Crystal; Symmetry; Method; Remark; Result
melt-quenched amorphous Nb2O5-ZrO2 (49.6 mol% ZrO2, balance Nb2O5); -; ML-r²SCAN+rVV10; a learned potential made the glass; elastic modulus (E) 87 GPa
LiY3Fe3Ru2; Imma; ML-DFT-r2SCAN; -; incompressibility 95 GPa